Output of a DFT surrogate (not simulated directly)

[ML-DFT-HSE06] BaAl(BO3)F2 (#190), vanadium substitutional on Al (remark: further charges may be stable): (1+/0) thermodynamic transition level above the valence band edge = 3.07 eV
[ML-r2SCAN with HSE06 band edges] Ga7AlAs8 (F-43m), interstitial As (remark: further charges may be stable): (1+/0) thermodynamic transition level above the valence band edge = 0.60 eV
[ML-r2SCAN with HSE06 band edges] HgZn7Se4S4 (#111), antisite S on the Zn sublattice (remark: further charges may be stable): (1+/0) thermodynamic transition level above the valence band edge = 0.46 eV
[ML-DFT-HSE06] Cu2Ga2SeS3 (#5), antisite Ga on the Cu sublattice (remark: further charges may be stable): (1+/0) thermodynamic transition level above the valence band edge = 1.31 eV
[ML-r2SCAN with HSE06 band edges] Cu2CdSnSe2S2 (#5), Eu substitutional on Sn (remark: further charges may be stable): (1+/0) thermodynamic transition level above the valence band edge = 0.34 eV
[ML-r2SCAN with HSE06 band edges] SrSnO3 (I4/mcm), V on Sn's site (remark: further charges may be stable): (1+/0) thermodynamic transition level above the valence band edge = 2.45 eV
[ML-DFT-HSE06] CdZn3Te4 (P-43m), In on Cd's site (remark: further charges may be stable): (1+/0) thermodynamic transition level above the valence band edge = 2.00 eV
[ML-r2SCAN with HSE06 band edges] Ca2TaWN5 (#36), N self-interstitial (remark: further charges may be stable): (1+/0) thermodynamic transition level above the valence band edge = 1.30 eV
[ML-DFT-HSE06] MoTe2 (#187), interstitial H atom (remark: further charges may be stable): (1+/0) thermodynamic transition level above the valence band edge = 0.99 eV
[ML-r2SCAN with HSE06 band edges] SrCaZnP2 (#36), Tb substitutional on Zn (remark: further charges may be stable; 4f levels left out): (1+/0) thermodynamic transition level above the valence band edge = 1.04 eV
[ML-DFT-HSE06] AlNbO4 (#60), O vacancy (remark: further charges may be stable): (1+/0) thermodynamic transition level above the valence band edge = 3.98 eV
[ML-DFT-HSE06] ordered Hg0.25Cd0.75Te (#215), Ru substitutional on Cd (remark: further charges may be stable): (1+/0) thermodynamic transition level above the valence band edge = 0.40 eV
[ML-DD-RSH-CAM] Mg3BeTe4 (#215), Ir substitutional on Mg (remark: further charges may be stable): (1+/0) thermodynamic transition level above the valence band edge = 1.23 eV
[ML-r2SCAN with HSE06 band edges] Cu2HfTe2Se (#12), Nb substitutional on Hf (remark: further charges may be stable): (1+/0) thermodynamic transition level above the valence band edge = 0.22 eV
[ML-r2SCAN with HSE06 band edges] Y4MnN5 (#216), N self-interstitial (remark: further charges may be stable): (1+/0) thermodynamic transition level above the valence band edge = 0.67 eV
[ML-r2SCAN with HSE06 band edges] Al3InSi3N8 (#5), N self-interstitial (remark: further charges may be stable): (1+/0) thermodynamic transition level above the valence band edge = 1.96 eV
[ML-DFT-HSE06] Ga14AlCrO24 (P1), Ti on Al's site (remark: further charges may be stable): (1+/0) thermodynamic transition level above the valence band edge = 3.06 eV
[ML-r2SCAN+rVV10 with HSE06 band edges] BaS (Fm-3m), Pr on Ba's site (remark: further charges may be stable; 4f levels left out): (1+/0) thermodynamic transition level above the valence band edge = 3.02 eV
[ML-DFT-HSE06] CdSnAs2 (#122), As vacancy (remark: further charges may be stable): (1+/0) thermodynamic transition level above the valence band edge = 0.27 eV
[ML-r2SCAN+rVV10 with HSE06 band edges] Be4Al4Ga6S19 (#82), Br substitutional on S (remark: further charges may be stable): (1+/0) thermodynamic transition level above the valence band edge = 2.99 eV
[ML-DFT-HSE06] GaS (#194), Cl substitutional on S (remark: further charges may be stable): (1+/0) thermodynamic transition level above the valence band edge = 1.69 eV
[ML-r2SCAN with HSE06 band edges] Ba4MgSi2N6 (#70), C substitutional on N (remark: further charges may be stable): (1+/0) thermodynamic transition level above the valence band edge = 0.26 eV
[ML-r2SCAN with HSE06 band edges] Ca2TaN3 (#12), Ca self-interstitial (remark: further charges may be stable): (1+/0) thermodynamic transition level above the valence band edge = 1.55 eV
[ML-DD-RSH-CAM] Na2YSbTe4 (P2/m), Te vacancy (remark: further charges may be stable): (1+/0) thermodynamic transition level above the valence band edge = 0.96 eV
[ML-DFT-HSE06] Ba2Eu(CO3)2F3 (#60), F vacancy (remark: further charges may be stable): (1+/0) thermodynamic transition level above the valence band edge = 2.73 eV
[ML-r2SCAN+rVV10 with HSE06 band edges] Sn3O4 (#14), C substitutional on O (remark: further charges may be stable): (1+/0) thermodynamic transition level above the valence band edge = 0.70 eV
[ML-r2SCAN with HSE06 band edges] Sr2CaO3 (#164), Ho substitutional on Sr (remark: further charges may be stable; 4f levels left out): (1+/0) thermodynamic transition level above the valence band edge = 4.90 eV
[ML-r2SCAN with HSE06 band edges] Cu2CdGeSe2S2 (C2), Rh on Cu's site (remark: further charges may be stable): (1+/0) thermodynamic transition level above the valence band edge = 0.68 eV
[ML-DFT-HSE06] Si3N4 (P63/m), interstitial N (remark: further charges may be stable): (1+/0) thermodynamic transition level above the valence band edge = 1.05 eV
[ML-r2SCAN with HSE06 band edges] InBi7O12 (#2), Bi vacancy (remark: further charges may be stable): (1+/0) thermodynamic transition level above the valence band edge = 0.88 eV
[ML-DFT-HSE06] ordered GaAs0.5P0.5 (#160), As vacancy (remark: further charges may be stable): (1+/0) thermodynamic transition level above the valence band edge = 0.70 eV
[ML-r2SCAN with HSE06 band edges] YNbO4 (#4), antisite Nb on the Y sublattice (remark: further charges may be stable): (1+/0) thermodynamic transition level above the valence band edge = 4.04 eV